Neither calculated nor measured, every value below is a machine-learned model's estimate of what the named method would find. Some random noise has been added.

Within estimated r²SCAN, the segregation energy (energy change on moving the dopant from inside the semiconductor to its most stable interface site) for an interstitial F atom at the interface between GdSi (FeB type) and SiGe(100) (remark: an idealized interface) comes to -3.4 eV.
The estimated r²SCAN number for the dopant segregation energy of Cu at an interstitial site at an interface site in the Er5Si3/Si(111) stack (remark: an idealized interface) is -2.5 eV.
The estimated r²SCAN functional places the minimum segregation energy (interface minus semiconductor interior, at the most favourable site) for substitutional N at the interface between a-Ba0.8La0.2O1.1 and Si(100) (remark: an idealized interface; a learned potential made the glass) at -2.5 eV.
Our estimated r²SCAN estimate of the dopant segregation energy for a single S atom replacing Ge at an interface site in the V3Pt/Ge(111) stack (remark: an idealized interface) is -2.3 eV.
The estimated r²SCAN value of the interface segregation energy (lowest-energy interface site minus semiconductor bulk site) for As on the Si sublattice sitting between the Gd3Si5 film and the Si(110) surface (remark: an idealized interface) is -1.3 eV.
This section concerns the VSi2/Si(110) heterointerface hosting the In-on-Si substitution (remark: an idealized interface), whose interfacial segregation energy in estimated r²SCAN is -1.3 eV.
We report the estimated r²SCAN segregation energy for the Cl_i defect at the interface that Si(100) forms with Li (remark: an idealized interface) as -5.9 eV.
For the Bi_Si substitutional defect at the SiGe(110) face beneath a layer of Hf5Si3 (remark: an idealized interface), the bulk-to-interface transfer energy (dopant energy at the best interface site minus that in the semiconductor) at the estimated r²SCAN level of theory is -0.9 eV.
The estimated r²SCAN data give the dopant segregation energy (positive if the dopant prefers the semiconductor interior to every interface site) for S on a host lattice site at the interface between Pt5Ga3 (relaxed from COD 1523253) and Ge(100) (remark: an idealized interface) as -1.79 eV.
For the dopant segregation energy of C substituting for Si at the plane of contact between RhSi (FeSi type) and SiGe(100) (remark: an idealized interface), estimated r²SCAN yields about -0.64 eV.
We report the estimated r²SCAN interfacial segregation energy for Ni at an interstitial site placed at the Au-on-Si(111) interface (remark: an idealized interface) as -0.96 eV.
In the estimated r²SCAN description of the Ti_i defect where Zr2Ag meets Si(100) (remark: an idealized interface), the interface segregation energy (lowest-energy interface site minus semiconductor bulk site) is about -1.92 eV.
For Pt at an interstitial site at the interface of Si(111) with an overlayer of PdGe (MnP type) (remark: an idealized interface), estimated r²SCAN gives the best-site segregation energy as -1.21 eV.
[estimated r²SCAN] The segregation energy (negative when the best interface site is more stable than a site inside the semiconductor) for the Hf3Ge2 (U3Si2 type)/Si(100) interface with Cl at an interstitial site (remark: an idealized interface) is -3.80 eV.
System: substitutional B on the Ge site where Ti5Ge3 meets Ge(100) (remark: an idealized interface); functional: estimated r²SCAN; interface segregation energy: about -0.14 eV.
For a system consisting of the In_Si substitutional defect located at the Si(111)/Mg2La boundary (remark: an idealized interface), the estimated r²SCAN bulk-to-interface segregation energy is about -1.6 eV.
For Zr at an interstitial site at the buried interface of Sc2Pt-covered Si(111) (remark: an idealized interface), the segregation energy (best interface site versus semiconductor bulk, negative values favour pile-up) expected from estimated r²SCAN is -0.62 eV.
